Surrogate-model predictions

crystal & system & method & remark & transition level above valence band (0/-2) [eV] \\
\hline
baddeleyite-type hafnium dioxide & (Y$_{\mathrm{Hf}}$–K$_{\mathrm{i}}$) defect complex & ML-estimated DFT-HSE06 & shallow levels aren't counted & 5.68 \\